Q: What does ML-r²SCAN with HSE06 band edges give for YB2 on AlGaN2(10-10) (remark: this method failed a lab check)?
A: The electron injection barrier is 1.74 eV.

Task: estimate the ML-r²SCAN with HSE06 band edges result for a Zr₃Ga₂ contact to aluminum nitride (000-1) (remark: this method failed a lab check).
Answer: electron injection barrier 2.39 eV